# A fitted model's guesses for real and hypothetical materials (not first-principles results)

With ML-r2SCAN+rVV10 with HSE06 band edges, we obtain for Pm-3m BaSnO3(100)/Fm-3m ScN(100) a valence band offset (BaSnO3 relative to ScN) of -2.4 eV.
Calculations on Ba4BiBW3N3F40 (Cc) with ML-r2SCAN yield a G-modulus of 9 GPa.
With ML-r2SCAN+rVV10, we obtain for non-crystalline HfZrLaAlON (16.3 at.% Hf, 12.3 at.% Zr, 4.7 at.% La, 2.9 at.% Al, 53.5 at.% O and 10.2 at.% N) (remark: a learned potential made the glass) a Young's modulus of 135 GPa.
With ML-r2SCAN, we obtain for a neutral zirconium-site vacancy in LaZrPt (P4/nmm) (Zr-rich) a formation energy of 2.5 eV.
With ML-r2SCAN, we obtain for LuIn4B3O12 (P-1) a m_h* of 5 m₀.
Calculations on the Nb2FeCo3 (10-12) surface (P63/mmc) with ML-r2SCAN yield a γ_surf of 2.7 J/m2.
With ML-r2SCAN, we obtain for NbZnIn2Co2Pd16 (C2/m) a predicted band gap E_g of 0.0 eV.
Calculations on crystalline Zr3AlC4/a-HfSiO4 with ML-r2SCAN (remark: a learned potential made the glass) yield an unrelaxed W_ad of 2.3 J/m2.